ML estimates for materials that may not exist (not simulated directly):

Formula	Space group	Method	Width of the widest forbidden frequency range between phonon bands [cm-1]
Zn5Sb2Pt2F28	P-1, triclinic	ML-r2SCAN+rVV10	85